Machine-learning estimates, not calculations

1. cubic iron(111)/tetragonal cadmium tin phosphide (110): ML-r2SCAN+rVV10 (remark: this method failed a lab check: work of separation) work of separation 2.62 J/m²
2. I4/m Ti5Se4(110) on Fd-3m Ge(111): ML-r2SCAN+rVV10 (remark: this method failed a lab check: work of separation) work of separation 1.07 J/m²
3. hexagonal Zr5Si3(0001)/rhombohedral KLaTe2(0001): ML-r2SCAN+rVV10 (remark: this method failed a lab check: work of separation) work of separation 0.74 J/m²
4. monoclinic Ta2Te3(20-1)/cubic HoRh(100): ML-r2SCAN+rVV10 work of separation 1.72 J/m²